Surrogate-model predictions

[estimated HSE06] cubic Y2O3, first-neighbour pair formed by Hf substituting for Y and a single Co interstitial: binding energy for Hf_Y(-1) + Co_i(-1) → Hf_Y–Co_i(-2) = 0.27 eV
[ML-r2SCAN] InP in F-43m, Ru atom at an interstitial site carrying total charge +2, zinc-blende: diffusion barrier = 1.28 eV
[ML-predicted HSE06] baddeleyite-type HfO2, one Ni atom in an interstitial position as a nearest neighbour of a vacancy on the Hf sublattice: energy gain upon v_Hf(-3) + Ni_i(+2) → v_Hf–Ni_i(-1) = 4.67 eV
[surrogate HSE06] α-Al2O3 in R-3c, nearest-neighbor pair of a beryllium interstitial and molybdenum replacing an aluminum atom (remark: shallow levels aren't counted): +3/+2 level, VBM-referenced = 3.38 eV
[ML-estimated HSE06] diamond cubic Si, Co at an interstitial site next to substitutional P on the Si site (remark: shallow levels aren't counted): position of the +2/+1 level above the VBM = 0.6 eV
[ML-estimated HSE06] β-Ga2O3, nearest-neighbor pair of a Na atom at an interstitial site and substitutional S on the O sublattice: charge-conserving binding energy for S_O(+4) + Na_i(+1) → S_O–Na_i(+5) = -1.1 eV
[estimated HSE06] rutile SnO2, P_O-H_i complex: stabilization energy of the pair in P_O(+3) + H_i(+1) → P_O–H_i(+4) = -0.61 eV
[ML-predicted HSE06] HfZrO4 in Pc, Fe_Zr-Mn_i complex, an ordered alloy (remark: shallow levels aren't counted): transition level above valence band (-3/-4) = 5.39 eV
[surrogate HSE06] zinc-blende GaAs in F-43m, Te substituting for As paired with a Zr_Ga substitution (remark: shallow levels aren't counted): E(+2/0) − E_VBM = 1.2 eV
[estimated HSE06] anatase TiO2 in I41/amd, first-neighbour pair formed by Te occupying one O site and a single Na atom replacing Ti (remark: shallow levels aren't counted): -1/-3 level relative to the VBM = 2.45 eV
[ML-predicted HSE06] quartz-type GeO2, magnesium atom occupying a germanium site paired with phosphorus at an oxygen site (remark: shallow levels aren't counted): (+1/-1) level measured from the valence band maximum = 3.63 eV
[estimated HSE06] hexagonal La2O3, Hf on La's site next to interstitial N: binding energy (positive if they attract) (Hf_La(+1) + N_i(+2) → Hf_La–N_i(+3)) = 0.36 eV